Estimated by a model fitted to DFT

Compound & Method & Remark & Work of separation per unit area [J m⁻²] \\
\hline
Pm-3m HoTl(100) on Fm-3m PbTe(100) & surrogate r2SCAN+rVV10 & this method failed a lab check: work of separation & 1.84 \\